A machine-learned model estimated all of the following values to approximate the stated functional; they are not calculations or measurements. Some random noise has been added.

The ML-predicted DFT (r2SCAN) result for the film-substrate work of separation (including relaxation, with the impurity remaining on the surface where it is more stable) of the Ni (001)-on-lithium niobate-structured LiTaO3 (11-20) interface carrying 1.2e15 atoms/cm² of Al (remark: not checked against measurements) is 1.3 J m⁻².
This section concerns Si on the Se sublattice and one Sc atom adsorbed on the sheet on neighbouring sites in 1L MoSe2, whose pair binding strength (energy by which the neutral pair lies below its separate neutral constituents) in ML-predicted hybrid DFT (HSE06) is 2.1 eV.
Note that the ML-predicted hybrid DFT (HSE06) neutral-interstitial binding energy for a single Sc interstitial trapped by a monovacancy with four Ga substituted in its first shell in silicon (Si) is 1.5 eV.
[ML-predicted hybrid DFT (HSE06)] The stepwise interstitial binding energy for diamond-cubic germanium containing one Ni atom in an interstitial position attached to a cluster of four Al substituted next to a vacancy (remark: all defects neutral) is 2.02 eV.
Our ML-predicted hybrid DFT (HSE06) estimate of the pairing energy (> 0 is attractive) for neutral defects for Sr incorporated on the In sublattice complexed with Cr incorporated on the In sublattice in CuAu-I ordered GaInAs2 (an ordered alloy) is about 0.79 eV.
For a-In0.9P0.1O1.6 on Si (001) with a single Ge atom replacing Si at the interface (remark: an idealized interface; a learned potential made the glass), the dopant segregation energy (positive if the dopant prefers the semiconductor interior to every interface site) at the ML-predicted DFT (r2SCAN) level of theory is -0.1 eV.
In the case of the W (110)/Fe2P-structured Pd2Si (11-21) stack with H impurities at 1.0e15 cm⁻² between the layers (remark: not checked against measurements), the relaxed separation work (lower of the values for leaving the impurity on the film or on the substrate) from ML-predicted DFT (r2SCAN) is 1.7 J m⁻².
With ML-predicted hybrid DFT (HSE06), the binding energy for neutral defects (positive means attraction) for Bi on C's site next to Cu on Si's site in 4H-SiC (P63mc) is 5.4 eV.
As for a vacancy decorated with one In on adjacent substitutional sites in diamond-cubic Ge (Fd-3m) after capturing interstitial Ti, the trap binding energy (last interstitial only, all species neutral, positive if trapped) with ML-predicted hybrid DFT (HSE06) comes out at 2.2 eV.
System: a complex of Sb incorporated on the P sublattice and Zr incorporated on the Ga sublattice (Sb_P–Zr_Ga) in gallium phosphide (GaP); functional: ML-predicted hybrid DFT (HSE06); pairing energy (positive = bound) for neutral pair from neutral constituents: 0.2 eV.
Going by ML-predicted hybrid DFT (HSE06), the capture energy (drop in energy on adding one neutral interstitial to the neutral cluster) for the Mo_i defect added to a vacancy decorated with one Se on adjacent substitutional sites in diamond cubic elemental silicon should be 3.04 eV.
Turning to tantalum in an interstitial position paired with a nitrogen-for-fluorine substitution in fluorite CaF2, the ML-predicted hybrid DFT (HSE06) association energy (> 0 is attractive) for neutral defects amounts to 8.1 eV.
What does ML-predicted hybrid DFT (HSE06) give for the pairing energy (positive means attraction) for neutral pair from neutral constituents of a pair made of a substitutional barium atom and gold in an interstitial position in diamond cubic Si? 2.5 eV.
The value we adopt for the ML-predicted hybrid DFT (HSE06) interstitial trapping energy of the complex formed when the Cr interstitial joins the Sn3V cluster in diamond-cubic germanium (remark: all defects neutral) is about 2.3 eV.
The ML-predicted DFT (r2SCAN) data give the minimum segregation energy (interface minus semiconductor interior, at the most favourable site) for interstitial C at the interface that Si3Ge (001) forms with a-Sc2O3 (remark: an idealized interface; a learned potential made the glass) as -1.85 eV.
The table lists the ML-predicted hybrid DFT (HSE06) complex binding energy (sum of the two neutral formation energies minus that of the neutral pair) for the Au_Te substitutional defect directly beside an adsorbed Pt atom in 1L MoTe2 as about 1.2 eV.
Density functional theory with ML-predicted hybrid DFT (HSE06) puts the pairing energy (isolated defects minus complex) for neutral defects for a defect pair of substitutional P on the O site and interstitial C in m-hafnium dioxide at 1.0 eV.
